Estimated by a model fitted to DFT

{"formula": "Ga2AsP(112) [zincblende (110)]/LaGaO3(001) interface", "xc": "estimated r2SCAN+rVV10", "work of separation [J/m²]": 1.5}
{"formula": "LiZn(110)/Pt(100) interface", "xc": "estimated r2SCAN+rVV10", "work of separation [J/m²]": 4.3}
{"formula": "BaPd(010)/Ni3S2(10-11) interface", "xc": "estimated r2SCAN+rVV10", "work of separation [J/m²]": 1.4}
{"formula": "P63/mmc Tm(10-10) on Im-3m W(100)", "xc": "estimated r2SCAN+rVV10", "work of separation [J/m²]": 3.9}
{"formula": "Nb3Al2C(100)/InBi(001) interface", "xc": "estimated r2SCAN+rVV10", "work of separation [J/m²]": 1.8}
{"formula": "P213 RhSi(111) on Pm-3m ThRh3(111)", "xc": "estimated r2SCAN+rVV10", "work of separation [J/m²]": 4}
{"formula": "SrSn(111)/LaSF(001) interface", "xc": "estimated r2SCAN+rVV10", "remark": "this method failed a lab check: work of separation", "work of separation [J/m²]": 0.7}
{"formula": "Hf(0001)/Sr(0001) interface", "xc": "estimated r2SCAN+rVV10", "work of separation [J/m²]": 1.8}